Q: What does ML-HSE06 hybrid DFT give for MgSc4Te7 in P-3m1, #164?
A: The predicted VBM–CBM gap is 0.80 eV.

Q: What does ML-r2SCAN meta-GGA give for a (010)-oriented surface of NaNiZrO4 in Imma, #74?
A: The surface energy is 0.86 J/m^2.

Task: estimate the ML-r2SCAN+rVV10 result for glassy In33.8Sc7.9Zr4.6O17.2N36.5 (remark: a learned potential made the glass).
Answer: energy of formation from the elements -1.18 eV atom⁻¹

Task: estimate the ML-HSE06+SOC result for Ge/Si1−xGex (x = 0.5), pseudomorphic on GaAs(001) (remark: this method failed a lab check).
Answer: VBO (Ge relative to Si0.5Ge0.5) 0.35 eV

Task: estimate the ML-HSE06 hybrid DFT result for LiBiCl4 in P2/m, #10.
Answer: predicted VBM–CBM gap 3.83 eV

Task: estimate the ML-r2SCAN+rVV10 result for a neutral V(Al) center in PdCu2Al6 in R-3m, #166 (Al-rich).
Answer: E_f 1.59 eV

Q: What does ML-r2SCAN meta-GGA give for AlNiS2 in P-6m2, #187?
A: The elastic shear modulus is 32.0 GPa.

Q: What does ML-r2SCAN+rVV10 give for a stack of two LuHBr2 monolayers (remark: this method failed a lab check)?
A: The interlayer separation energy is 0.217 J/m^2.

Q: What does ML-r2SCAN with HSE06's shift give for glassy Y-P-Zr-O (cation ratio Y:P:Zr = 72:16:12) (remark: a learned potential made the glass; this method failed a lab check)?
A: The predicted E_Tauc is 5.50 eV.

Q: What does ML-r2SCAN meta-GGA give for a single niobium impurity atom in aluminum?
A: The solution energy E_sol (elemental solute reference) is -1.10 eV.

Q: What does ML-HSE06 hybrid DFT give for glassy Sc/Si-doped Al2O3 (14 cation % Sc and 5 cation % Si) (remark: a learned potential made the glass)?
A: The predicted band gap including tail states is 5.38 eV.

Task: estimate the ML-r2SCAN with HSE06 band edges result for Sb on O's site in CaAl2Si2O8 in P-1 (in the growth that favours it most) (remark: further charges may be stable).
Answer: defect formation energy with EF halfway between the VBM and CBM 3.64 eV

Q: What does ML-r2SCAN with HSE06's shift give for glassy B-Si-O (cation ratio B:Si = 56:44) (remark: a learned potential made the glass; this method failed a lab check)?
A: The predicted E_Tauc is 8.21 eV.

Task: estimate the ML-PBEsol+SOC result for AgIr8 in I4/mmm, #139.
Answer: room-temperature resistivity 20.3 μΩ cm

Task: estimate the ML-r2SCAN meta-GGA result for Tl/Ni site exchange in Ba2Tl2NiO2Se2 in I4/mmm, #139 (charge: 0).
Answer: E_f (close antisite pair) 1.59 eV

Q: What does ML-HSE06 hybrid DFT give for glassy germanium-selenium-sulfur (48 at.% Ge, 32 at.% Se and 20 at.% S) (remark: a learned potential made the glass)?
A: The predicted electronic gap not counting tail states is 1.97 eV.

Q: What does ML-RPBE give for the (100) surface of NbTe2 in Pa-3?
A: The E_ads(N) from RPBE is 0.96 eV.

Q: What does ML-r2SCAN with HSE06 band edges give for a N(O) center in barium orthostannate in Cmmm, #65 (remark: further charges may be stable)?
A: The acceptor ionization energy (0/-) is 2.02 eV.

Task: estimate the ML-r2SCAN meta-GGA result for amorphous Si80Al20 oxynitride with 6% N (remark: a learned potential made the glass).
Answer: εs 4.55

Task: estimate the ML-r2SCAN meta-GGA result for a neutral V(Sr) center in Sr17Li7Al7Ge24 in R-3m, #166 (Sr-rich).
Answer: E_f 2.55 eV

Task: estimate the ML-r2SCAN meta-GGA result for a (100)-oriented surface of ordered LaMg0.5Zn1.5Ge2 in P-4m2, #115.
Answer: surface energy 0.77 J/m^2

Task: estimate the ML-r2SCAN meta-GGA result for Mg2MnSc2Te6 in C2/m.
Answer: hole effective mass 0.53 m_0

Task: estimate the ML-r2SCAN meta-GGA result for AcSb5O12 in R-3m, #166 (remark: without LO-TO splitting).
Answer: highest Γ-point phonon frequency 796 cm^-1

Q: What does an ML model of a dielectric-dependent hybrid+SOC give for LaxY1−xLuO3 (x = 0.5)/SrSnO3, pseudomorphic on NaNbO3(001) (remark: this method failed a lab check)?
A: The CBO (SrSnO3 relative to La0.5Y0.5LuO3) is -3.09 eV.